Zr8TiFe5Ni2Mo2 in R3m, no. 160; ML-r2SCAN; bulk modulus 129 GPa
GeSrSn2Se3S in P2_1, no. 4, (1 0 1) facet; ML-r2SCAN; surface energy 0.24 J/m²
melt-quenched amorphous 56Al2O3·44B2O3; ML-r2SCAN (remark: a learned potential made the glass); static dielectric constant 6.23
amorphous Ni71Hf23Al6 oxynitride with 50% N; ML-r2SCAN with HSE06's shift (remark: a learned potential made the glass; this method failed a lab check); predicted Tauc gap 2.97 eV
carbon in P6_3/mmc, no. 194, dilute La solute; ML-r2SCAN+rVV10; heat of solution from its element 6.91 eV
SrLaSbTe in R3m, no. 160, substitutional Gd on the La site, in the growth that favours it most; ML-r2SCAN+rVV10 with HSE06 band edges (remark: further charges may be stable); formation energy with Fermi level in mid gap -0.02 eV
CoMnSc2O6 in P31m, no. 157; ML-r2SCAN+U; bulk modulus 189 GPa
Ti2NbCl3 in C2/m, no. 12; ML-r2SCAN; energy of formation -1.26 eV per atom
monolayer SnSe2 on Cr(100); ML-r2SCAN+rVV10; unrelaxed work of separation 6.79 J/m²
Be3AlCu3Pd9 in C2, no. 5, Cu and Al on each other's sites, charge: 0; ML-r2SCAN; energy to exchange two nearby atoms 0.01 eV
LaInTe3 in R3m, (11-20) surface; ML-r2SCAN; adsorption energy of H by r2SCAN 0.41 eV
bismuth in R-3m, no. 166, dilute Mn solute; ML-r2SCAN+rVV10; heat of solution from its element 1.04 eV
interface between CrW and a-Al2O3; ML-r2SCAN (remark: a learned potential made the glass; this method failed a lab check); effective work function 4.07 eV
magnesium metavanadate in Pmn2_1, no. 31; ML-GW (G0W0 from r2SCAN); predicted band gap 3.51 eV
AlTe in C2/m; ML-r2SCAN+rVV10; mean lattice thermal conductivity with one isotope of each element at 300 K by the Boltzmann equation in r2SCAN 7.1 W/(m K)
amorphous Al79La14B7 oxynitride with 5% N; ML-r2SCAN with HSE06's shift (remark: a learned potential made the glass; this method failed a lab check); predicted Tauc gap 5.88 eV
RbLiS in P4/nmm, (100) surface, from the bulk band edges; ML-HSE06; ionization potential 4.45 eV
GeAsSe in Pnna, no. 52, substitutional Cl on the Se site; ML-HSE06 (remark: further charges may be stable); transition level above valence band (+1/0) 1.57 eV
hexagonal TaB2(0001) on a trigonal CaMg2As2(10-11) substrate; ML-r2SCAN+rVV10 with HSE06 band edges (remark: this method failed a lab check); electron barrier 0.38 eV
LaSn3/AlGaAs2(001) metal-semiconductor junction; ML-r2SCAN with HSE06 band edges (remark: this method failed a lab check); electron barrier 0.75 eV
Fm-3m Co2MnSn(110) on P42/nmc ZrO2(001); ML-r2SCAN+rVV10 with HSE06 band edges (remark: this method failed a lab check); electron barrier 1.36 eV
melt-quenched amorphous 64.9HfO2·21.6Sc2O3·13.5Ta2O5; ML-r2SCAN with HSE06's shift (remark: a learned potential made the glass; this method failed a lab check); predicted Tauc gap 5.05 eV
Ti5MoC2N4 in C2/m; ML-r2SCAN; energy of formation -1.45 eV per atom
NaPaSeS2 in Cmcm, no. 63; ML-r2SCAN; hole mass 0.93 m_e
interface between crystalline Ti3HfN4 and a-HfO2, interfacial oxygen 2 nm⁻²; ML-r2SCAN (remark: a learned potential made the glass); unrelaxed work of separation 3.53 J/m²
BaSr2CaGa in P4/mmm, no. 123; ML-r2SCAN; predicted band gap 0.00 eV
monolayer WS2 on an AuIn2(111) electrode; ML-r2SCAN+rVV10 with HSE06 band edges (remark: this method failed a lab check); electron barrier 0.56 eV
monoclinic Y2GeO5(20-1) covered by hexagonal HfB2(11-20); ML-r2SCAN+rVV10 (remark: this method failed a lab check); work of separation 2.06 J/m²
Ga0.8125Al0.1875As/Al0.375Ga0.625As0.0625P0.9375 heterojunction on InP(001); ML-HSE06 + SOC (remark: this method failed a lab check); hole barrier from the first layer into the second 0.29 eV
Li3RuO3 in P4_2/mnm, no. 136; ML-r2SCAN; energy of formation -1.67 eV per atom
In0.3125Al0.0625Ga0.625As0.6875Sb0.3125/Al0.5625Ga0.4375As0.4375Sb0.5625 heterojunction on InP(001); ML-HSE06 + SOC (remark: this method failed a lab check); hole barrier from the first layer into the second 0.11 eV